{"formula": "I-42d ZnSnP2(110) on P42/mnm TiO2(110), fit 2", "xc": "ML-r2SCAN+rVV10 with HSE06 band edges", "valence band offset Ev(ZnSnP₂) − Ev(TiO₂) [eV]": 2.36}